Estimated by a model fitted to DFT

ML-predicted r²SCAN+rVV10 run on orthorhombic Sr₂Ge(001) deposited on tetragonal Cu₂ZnGeS₄(001) finished: work per unit area to separate the interface into two free surfaces = 1.2 J/m2
ML-predicted r²SCAN+rVV10 run on hexagonal Nb₃Te₄(101̄0) deposited on orthorhombic Pd₃B(001) finished: work per unit area to separate the interface into two free surfaces = 1.72 J/m2